{"compound": "a-Te55S24Ge11As10", "method": "ML-r2SCAN+D3", "remark": "a learned potential made the glass", "predicted bandgap without tail states [eV]": 1.17}
{"compound": "Be11In14Si7Te3SeS28", "space_group": "P-1", "system": "(1-21) surface, from the bulk band edges", "method": "ML-HSE", "E_vac − E_VBM [eV]": 5.41}
{"compound": "a-Se62Co26Te7Ge5", "method": "ML-r2SCAN with HSE06's shift", "remark": "a learned potential made the glass; this method failed a lab check", "predicted Eg (Tauc) [eV]": 1.55}
{"compound": "Ta3V6CoPt6Rh", "space_group": "Pmc21", "method": "ML-r²SCAN", "modulus of elasticity in shear [GPa]": 110}
{"compound": "Cu3Co2Al3Mg6Te2Se12(001)", "space_group": "P-1, no. 2", "method": "an ML model of the study of adsorption in HSE06 (starting from r2SCAN+rVV10's structures)", "ΔE_ads(CO) at the HSE06 level [eV]": -0.61}
{"compound": "a-La0.44Sc0.34Y0.22O1.5", "method": "ML-r2SCAN with HSE06's shift", "remark": "a learned potential made the glass; this method failed a lab check", "predicted Eg (Tauc) [eV]": 5.21}
{"compound": "SrMg2Pt", "space_group": "Cmcm", "method": "ML-r²SCAN", "ΔEf [eV/atom]": -0.64}
{"compound": "Pd2Ni5Sr4", "space_group": "Imma, no. 74", "method": "ML-r²SCAN", "resistivity ρ at 300 K [micro-ohm cm]": 33.2}
{"compound": "I41/amd TiO2(112) on R-3c RhF3(10-14)", "method": "ML-r2SCAN+rVV10 with HSE06 band edges", "valence-band offset (film minus the substrate) [eV]": -0.64}
{"compound": "C17H18O3Se", "space_group": "P-1", "method": "ML-r2SCAN+rVV10", "conduction-band effective mass [m_0]": 6.6}
{"compound": "film of TiAl(101) on Sr3SiO(010)", "method": "ML-r2SCAN+rVV10 with HSE06 band edges", "remark": "this method failed a lab check", "n-SBH [eV]": 0.75}
{"compound": "Pt2As2N", "space_group": "P-3m1, no. 164", "system": "neutral missing N atom (v_{N}), N-rich", "method": "ML-r²SCAN", "energy of formation [eV]": 0.24}
{"compound": "Gd3Si5 on InAlAs2(001)", "method": "ML-r²SCAN", "energy per unit interface area [J/m2]": -0.04}
{"compound": "ZnBa4S5", "space_group": "I-4, no. 82", "method": "ML-r2SCAN+rVV10", "incompressibility [GPa]": 44.8}
{"compound": "a-La2O3-TiO2-SiO2-Ta2O5 (34.7 mol% La2O3, 12.5 mol% SiO2 and 4.2 mol% Ta2O5, balance TiO2)", "method": "ML-r²SCAN", "remark": "a learned potential made the glass", "static k value": 22.1}
{"compound": "amorphous Cu85La10Fe5", "method": "ML-r²SCAN", "remark": "a learned potential made the glass", "mass density [g/cm3]": 8.24}